Calculated results with some random noise added

When Mg at the Hf position next to Sr at the Hf position (Mg<sub>Hf</sub>–Sr<sub>Hf</sub>) in monoclinic HfO<sub>2</sub> is calculated with approximate HSE (remark: the host may rearrange around Mg_Hf–Sr_Hf(0); the host may rearrange around Mg_Hf–Sr_Hf(-2)), the (−2/0) charge transition level above the VBM is 1.57 eV.
We ran approximate HSE on F at the O position next to Mg at the Al position (F<sub>O</sub>–Mg<sub>Al</sub>) in theta-Al<sub>2</sub>O<sub>3</sub> (C2/m) and found that its (0/+1) charge transition level above the VBM is 0.58 eV.
We ran approximate HSE on Ti on Al's site next to interstitial H in wurtzite AlN (P63mc) and found that its (0/+2) charge transition level above the VBM is 2.39 eV.
We ran approximate HSE on Li at the Mg position next to the H interstitial (Li<sub>Mg</sub>–H<sub>i</sub>) in rock-salt MgO and found that its (−2/0) charge transition level above the VBM is 5.2 eV.
We ran approximate HSE on Cl on C's site next to interstitial H in 4H-SiC (P63mc) (remark: Cl_C–H_i(+4) may not be converged) and found that its (+2/+4) charge transition level above the VBM is 0.19 eV.
We ran approximate HSE on Be at the Ga position next to O at the As position (Be<sub>Ga</sub>–O<sub>As</sub>) in cubic GaAs (remark: the host may rearrange around Be_Ga–O_As(-2)) and found that its (−2/0) charge transition level above the VBM is 1.26 eV.
We ran approximate HSE on Ti at the Zr position next to interstitial O (Ti<sub>Zr</sub>–O<sub>i</sub>) in baddeleyite (ZrO<sub>2</sub>) and found that its (+1/+2) charge transition level above the VBM is 0.53 eV.